compound  space group  theory  m$_{e}$* [m_0]
cesium potassium lead chloride Cs$_{3}$K$_{3}$PbCl$_{8}$  No. 166  ML-r2SCAN+rVV10  1.02
C$_{6}$H$_{8}$As$_{2}$O$_{2}$Te  No. 2  ML-r2SCAN+rVV10  2.27
TiSn3Ge6S20  C2/m  ML-HSE06 with spin-orbit coupling where it matters, over all directions  1.18
ZnMnF4  C2/c  ML-r2SCAN+U  0.50
Be$_{2}$Sr$_{2}$Y$_{2}$Cu$_{6}$O$_{13}$  No. 4  ML-r²SCAN  1.65
Mg2BaO4  Fd-3m  ML-r2SCAN+U  0.88
sodium nickel chloride Na$_{4}$Ni$_{3}$Cl$_{10}$  No. 139  ML-r2SCAN+rVV10  4.0
Mg$_{5}$Zn$_{5}$Te$_{3}$Se$_{4}$S$_{3}$  No. 2  ML-r2SCAN+rVV10  0.217
NaPtAsSeS  No. 4  ML-r²SCAN  0.54
strontium yttrium iron oxide Sr$_{2}$YFe$_{3}$O$_{8}$  No. 123  ML-r2SCAN+U  2.57
cesium thallium tungsten selenide Cs$_{3}$TlW$_{2}$Se$_{8}$  No. 164  ML-r2SCAN+rVV10  1.54
Ca$_{4}$Y$_{2}$WO$_{8}$F$_{4}$  No. 2  ML-r2SCAN+rVV10  3.9